Estimates, from a fitted model

Columns: ML-estimated band gap [eV]; ML-estimated bulk modulus [GPa]; ML-estimated static dielectric constant ε_s; ML-estimated modulus of elasticity [GPa]
Co3P0.98BS0.02O7 = 3.65 100 8.2 120
Cd0.2Ba0.8Ga2Se4 = 2.84 34 10.5 49
Br2LaS1.88SbSe0.12 (P21/c, #14) = 2.23 28 25.9 35
Li2NiPd2.97Ti0.03S8 = 0.89 60 12.6 61
Ba0.8Ca0.2H2O2 = 5.43 36 11.9 48
Li3LuNbAgO6 = 3.25 110 19.7 140
Ca(ErSe2)2 = 2.36 59 14.0 67
Fe1.3Ga0.7O3 = 2.17 190 16.4 210
BaLiH3Pd = 2.15 39 13.7 69
FeSiSe = 0.64 110 28.4 220
InGa(LiTe2)2 = 1.82 30 9.5 32
NaBiMo2W2Se10 = 0.68 48 20.5 59
Ba0.94Zn0.06TaO2N = 1.95 170 88 270
RbCsS3 = 2.42 15 6.6 20
PbSb2Te = 0.16 40 150 57
Ge0.99Ga0.01Se2 = 2.31 19 9.3 31
Ce2Ta2Se9 = 0.74 52 21.9 61
VZnBiO5 = 2.47 63 15.8 80
Rb4CaCl6 = 7.52 18 5.6 23
Ag2.82Au0.18P (Pmm2, #25) = 0.83 80 17.4 65
AlS2Tl = 2.74 33 25.1 41
SiP3Br13N2 (P21, #4) = 3.23 10 5.2 13
Li0.69Ag0.31Br = 4.17 27 9.9 28
BaTe0.7Se0.3O4 = 3.64 59 10.3 71